{"formula": "Cs₂AsPO₆", "sg": "P1̄", "xc": "ML-HSE06", "static k value": 6.33}
{"formula": "Ca₂Y₅Mg₃Zr₁₀N₂₀", "sg": "P1̄", "case": "Mg–Zr antisite pair, charge: 0", "xc": "ML-r2SCAN", "energy required to interchange two atoms on nearby lattice sites [eV]": -0.32}
{"formula": "Be27PoS26", "sg": "R3m", "case": "Mn on S's site", "xc": "ML-HSE06", "remark": "further charges may be stable", "trap level Et − Ev (−1/0) [eV]": 1.98}
{"formula": "InGaAs (In fraction 0.6875)/InAlSb (In fraction 0.4375) heterostructure grown on GaAs(110)", "xc": "ML-HSE06 + SOC", "remark": "this method failed a lab check", "barrier height for holes going from the first layer to the second layer [eV]": -0.80}
{"formula": "amorphous Ga22Te44S34", "xc": "ML-r²SCAN+rVV10", "remark": "a learned potential made the glass", "formation energy [eV atom⁻¹]": -0.30}
{"formula": "CdMgSe (Cd fraction 0.75)/HgMgSe (Hg fraction 0.4375) heterostructure grown on In₀.₁₂₅Al₀.₈₇₅Sb(001)", "xc": "ML-HSE06 + SOC", "remark": "this method failed a lab check", "barrier height for electrons going from the first layer to the second layer [eV]": -0.24}
{"formula": "Cu₃Hf₃S₈(0001) slab", "sg": "R3̄m", "xc": "ML-r2SCAN", "vacuum work function [eV]": 5.38}
{"formula": "CaYGa₃O₇(201) slab", "sg": "Cmm2", "xc": "ML-r2SCAN", "IP [eV]": 6.03}
{"formula": "monolayer GaTe/NbC(100)", "xc": "ML-r²SCAN+rVV10 with HSE06 band edges", "remark": "this method failed a lab check", "Schottky barrier Φn [eV]": 0.30}
{"formula": "AlInS₃", "sg": "P3̄1m", "xc": "ML-r²SCAN+rVV10", "remark": "without LO-TO splitting", "highest-frequency Γ mode without LO–TO splitting [cm^-1]": 404}
{"formula": "In3Ga3AgIr", "sg": "R-3c", "case": "(01-12) surface", "xc": "ML-r2SCAN", "vacuum work function [eV]": 4.17}
{"formula": "PmP2O6Br", "sg": "P43212", "xc": "ML-r2SCAN", "elastic shear modulus [GPa]": 30.9}